Machine-learning estimates, not calculations

Q: What does estimated r2SCAN give for Ca on the Zr site paired with a Zr vacancy, q = -6 in ZrO2 (space group P42/nmc) (tetragonal)?
A: The migration barrier is 2.96 eV.

Q: What does ML-estimated r2SCAN give for Nb_Cd with a neighbouring V_Cd in charge state +1 in CdTe (space group F-43m) (zinc-blende)?
A: The long-range migration barrier is 1.51 eV.

Task: estimate the ML-r2SCAN result for Br atom at an interstitial site in the -1 charge state in hexagonal La2O3.
Answer: kinetic barrier to long-range diffusion 0.92 eV

Q: What does estimated HSE06 give for the interstitial Te atom in the 0 charge state in Y3Al5O12 (space group Ia-3d) (garnet)?
A: The migration enthalpy is 0.8 eV.

Task: estimate the surrogate r2SCAN result for P migration by the vacancy mechanism in ZnO (space group P63mc) (wurtzite, on O's site, paired with a vacancy of O, charge +1).
Answer: migration enthalpy 1.83 eV

Task: estimate the surrogate r2SCAN result for Br atom at an interstitial site, q = -1 in ZnSe (space group F-43m) (zinc-blende).
Answer: migration barrier 0.82 eV

Q: What does ML-estimated r2SCAN give for Pd_Si bound to a nearest-neighbour Si vacancy in NiSi2 (fluorite-type)?
A: The activation energy for migration is 1.87 eV.

Q: What does estimated HSE06 give for Sn migration by the interstitial mechanism in Si3N4 (space group P63/m) (β-phase, charge +4)?
A: The migration barrier is 0.58 eV.

Q: What does estimated r2SCAN give for vacancy-assisted Cl on As sites (with V_As) with charge +3 in AlAs (zinc-blende)?
A: The energy barrier for diffusion (excluding formation) is 2.37 eV.

Q: What does estimated HSE06 give for the As_O-V_O pair with charge -1 in SiO2 (α-quartz)?
A: The kinetic barrier to long-range diffusion is 4.84 eV.

Q: What does ML-r2SCAN give for Na in interstitial configuration in the +1 charge state in LiTaO3 (space group R3c) (rhombohedral)?
A: The rate-limiting migration barrier is 1.5 eV.

Q: What does ML-predicted r2SCAN give for Se substituting Ta and migrating via a Ta vacancy in WC-type TaN?
A: The migration energy is 3.7 eV.

Q: What does ML-estimated r2SCAN give for Sb_B bound to a nearest-neighbour B vacancy in the -1 charge state in BAs (zinc-blende)?
A: The migration barrier is 3.84 eV.

Q: What does ML-predicted r2SCAN give for interstitial N diffusion in InP (space group F-43m) (zinc-blende, charge -1)?
A: The hopping barrier for long-range diffusion is 1.6 eV.

Q: What does ML-predicted r2SCAN give for the -2 state of W on Si moving with a neighbouring V_Si in SiC (space group F-43m) (3C)?
A: The migration enthalpy is 4.24 eV.

Task: estimate the ML-HSE06 result for migration of interstitial copper in GaN (space group P63mc) (wurtzite, charge +2).
Answer: migration enthalpy 0.85 eV